# Approximate values from a learned model for known or invented materials

According to ML-r²SCAN, ZrGe on top of O-terminated diamond(111) has an interface energy per unit area of -5.43 J/m2.
According to ML-HSE, Ba2ZrSnSi2O10 [P21/c, No. 14] has a ΔHf of -2.95 eV atom⁻¹.
At the ML model of a learned potential level, amorphous As11Sb89 shows a density of 5.76 g/cm^3.
According to ML-r2SCAN+rVV10, bilayer In2Se5 (remark: this method failed a lab check) has a work of adhesion (Wad) of 0.317 J/m2.
At the ML-r²SCAN level, Ti12Mn3Co4CuC13 [I4/m, No. 87] shows a bare plasma frequency ωpl of 1.91 eV.
According to ML-r2SCAN+rVV10, C6H2FLi2N9 [P1, No. 1] has a ΔHf of -0.20 eV atom⁻¹.
According to ML-r2SCAN+rVV10, KLi2ScBr6 [C2, No. 5] has an electron effective mass of 9.7 m0.
According to ML-r²SCAN, SrZn3Sn3 [P-1] has an estimated energy band gap of 0.00 eV.
According to ML-r²SCAN, the (10-14) Hf2NiPt3 surface [R-3m, No. 166] has a work function Φ of 4.18 eV.
According to ML-r2SCAN+rVV10, Rb2AsBr5 [I4mm, No. 107] has an electron effective mass of 0.73 m0.
According to ML-r2SCAN+rVV10 with HSE06 band edges, the Ge(110)/ZnTe(100) interface has a valence-band offset (Ge minus ZnTe) of 0.84 eV.
At the ML-r²SCAN level, the (11-20) surface of Sc5AgTeS [R3m] shows a work function Φ of 3.23 eV.
At the ML-r2SCAN with HSE06's shift level, amorphous Si25Ge21Se54 (remark: a learned potential made the glass; this method failed a lab check) shows an estimated Tauc optical gap of 1.52 eV.
According to ML-r²SCAN, W3Cd on top of ZrO2 (remark: a learned potential made the glass) has an unrelaxed interfacial separation energy per unit area of 1.36 J/m2.
According to ML-r2SCAN+rVV10, Cs2HfS4 [Cmcm, No. 63] has an estimated energy band gap of 1.89 eV.
According to ML-r²SCAN, ScZrAuIn [P4mm, No. 99] has a modulus of rigidity of 39.0 GPa.